Machine-learning estimates, not calculations

ML-predicted r2SCAN+rVV10 gives Y(0001) on CeO2(111) (fluorite structure) (remark: this method failed a lab check: a work of adhesion's change between two substrates) an interfacial cleavage energy of 3.1 J m-2.
ML-predicted r2SCAN+rVV10 predicts that GeO2(0001) (quartz type) covered by Sr(111) (remark: this method failed a lab check: a work of adhesion's change between two substrates) has an interfacial cleavage energy of 1.4 J m-2.
ML-predicted r2SCAN+rVV10 predicts that a tetragonal TiGa3(112)/hexagonal CoSn(10-10) junction has a work of separation (WoS) of 2.6 J m-2.
ML-predicted r2SCAN+rVV10 gives an orthorhombic NdScO3(101)/hexagonal LaSeF(10-10) junction a work of separation (WoS) of 1.4 J m-2.
ML-predicted r2SCAN+rVV10 predicts that Fm-3m TiN(100) on P63/mcm Y5Si3(10-10) has a work of separation (WoS) of 1.7 J m-2.
ML-predicted r2SCAN+rVV10 predicts that a tetragonal Y2BiO2(103)/rhombohedral RbLuS2(10-14) junction (remark: this method failed a lab check: work of separation) has a work of separation (WoS) of 1.2 J m-2.
ML-predicted r2SCAN+rVV10 predicts that a rhombohedral LaAlO3(0001)/orthorhombic YFeO3(110) junction has a work of separation (WoS) of 3.9 J m-2.
ML-predicted r2SCAN+rVV10 predicts that P42/mnm CoGa3(001) on I41/amd MoB(001) has a work of separation (WoS) of 3.4 J m-2.